Machine-learning estimates, not calculations

| Compound | Functional | Remark | Result |
|---|---|---|---|
| CuZn(110) coating on YAlO₃(010) | surrogate r2SCAN+rVV10 | this method failed a lab check: a work of adhesion's change between two substrates | interface separation energy 1.78 J m⁻² |
| film of cubic TaIr₃(100) on cubic LaS(100) | surrogate r2SCAN+rVV10 | - | work of separation per unit area 2.76 J m⁻² |
| film of CaFe2O4-type SrY₂O₄(001) on 4H-CdBr₂(0001) | surrogate r2SCAN+rVV10 | - | work of separation per unit area 0.36 J m⁻² |
| film of tetragonal Hf₅Te₄(100) on hexagonal AlN(112̄0) | surrogate r2SCAN+rVV10 | this method failed a lab check: work of separation | work of separation per unit area 0.81 J m⁻² |
| I4/mmm Hf3Te2(001) on Fm-3m K2Se(110) | surrogate r2SCAN+rVV10 | this method failed a lab check: work of separation | work of separation per unit area 0.27 J m⁻² |
| CuZn(110) on ThO2(110) (fluorite structure) | surrogate r2SCAN+rVV10 | this method failed a lab check: a work of adhesion's change between two substrates | interface separation energy 1.02 J m⁻² |
| Sb(0001) coating on TaN-terminated Ta₂N(112̄1) | surrogate r2SCAN+rVV10 | this method has passed no lab check, and failed one on pairs that react | interface separation energy 1.77 J m⁻² |
| Fm-3m Pd(111) on C2/m Y2Si2O7(110) | surrogate r2SCAN+rVV10 | this method failed a lab check: work of separation | work of separation per unit area 1.11 J m⁻² |
| film of cubic VH₂(111) on cubic GaAs(111)A | surrogate r2SCAN+rVV10 | this method failed a lab check: work of separation | work of separation per unit area 0.95 J m⁻² |
| film of orthorhombic BaPd(010) on cubic YNiBi(110) | surrogate r2SCAN+rVV10 | this method failed a lab check: work of separation | work of separation per unit area 1.17 J m⁻² |
| film of orthorhombic ZrGeTe₄(010) on cubic Mg₂Ge(111) | surrogate r2SCAN+rVV10 | - | work of separation per unit area 0.38 J m⁻² |
| film of CsCl-type TiTc(100) on tetragonal CdZnTe₂(001) [zincblende (100)] | surrogate r2SCAN+rVV10 | this method failed a lab check: work of separation | work of separation per unit area 2.6 J m⁻² |
| film of tetragonal Hf₃Te₂(001) on orthorhombic K₂S₃(110) | surrogate r2SCAN+rVV10 | this method failed a lab check: work of separation | work of separation per unit area 0.22 J m⁻² |
| film of D03 LaMg₃(110) on hexagonal Sr(0001) | surrogate r2SCAN+rVV10 | - | work of separation per unit area 1.18 J m⁻² |
| film of H-phase Ti₂AlN(101̄0) on hexagonal BaAgP(101̄0) | surrogate r2SCAN+rVV10 | this method failed a lab check: work of separation | work of separation per unit area 0.76 J m⁻² |
| P63/m Nb3Se4(10-10) on Pm-3m SmRh(110) | surrogate r2SCAN+rVV10 | - | work of separation per unit area 2 J m⁻² |
| film of tetragonal BaWO₄(001) on orthorhombic K₂PtS₂(011) | surrogate r2SCAN+rVV10 | - | work of separation per unit area 0.49 J m⁻² |
| Zn(0001) coating on LaGaO₃(120) | surrogate r2SCAN+rVV10 | this method failed a lab check: a work of adhesion's change between two substrates | interface separation energy 0.75 J m⁻² |
| film of tetragonal TiAl₃(101) on orthorhombic GeSe(100) | surrogate r2SCAN+rVV10 | this method failed a lab check: work of separation | work of separation per unit area 1.94 J m⁻² |
| TiN(001) coating on BaWO₄(101) | surrogate r2SCAN+rVV10 | this method failed a lab check: a work of adhesion's change between two substrates | interface separation energy 0.66 J m⁻² |
| film of Mn5Si3-type Y₅Si₃(101̄0) on cubic CaSe(100) | surrogate r2SCAN+rVV10 | this method failed a lab check: work of separation | work of separation per unit area 0.97 J m⁻² |
| P42/mnm CoGa3(111) on Pa-3 RuTe2(111) | surrogate r2SCAN+rVV10 | this method failed a lab check: work of separation | work of separation per unit area 2.02 J m⁻² |
| Ir(001) coating on B₂O₃(011̄1) | surrogate r2SCAN+rVV10 | this method failed a lab check: a work of adhesion's change between two substrates | interface separation energy 0.48 J m⁻² |
| film of hexagonal WB₂(0001) on bct In(101) | surrogate r2SCAN+rVV10 | - | work of separation per unit area 2.75 J m⁻² |
| film of cubic PbSe(100) on cubic antiperovskite Na₃OCl(110) | surrogate r2SCAN+rVV10 | - | work of separation per unit area 0.6 J m⁻² |
| film of orthorhombic La₂TiO₅(100) on trigonal Si₃N₄(101̄0) | surrogate r2SCAN+rVV10 | - | work of separation per unit area 2.59 J m⁻² |
| film of hexagonal WC(101̄0) on orthorhombic AgCuS(110) | surrogate r2SCAN+rVV10 | this method failed a lab check: work of separation | work of separation per unit area 1.87 J m⁻² |
| P4/nmm ZrSiS(001) on P6422 TaSi2(0001) | surrogate r2SCAN+rVV10 | - | work of separation per unit area 1.16 J m⁻² |
| Fd-3m YRh2(110) on Fm-3m BaF2(110) | surrogate r2SCAN+rVV10 | this method failed a lab check: work of separation | work of separation per unit area 1.25 J m⁻² |
| Al(111) coating on Al-terminated Ti₂AlC(0001) | surrogate r2SCAN+rVV10 | this method has passed no lab check, and failed one on pairs that react | interface separation energy 2.07 J m⁻² |
| Pd(111) coating on TiC(001) | surrogate r2SCAN+rVV10 | this method has passed no lab check, and failed one on pairs that react | interface separation energy 3.02 J m⁻² |
| Pnna BiNbO4(010) on F-43m GaP(110) | surrogate r2SCAN+rVV10 | - | work of separation per unit area 0.43 J m⁻² |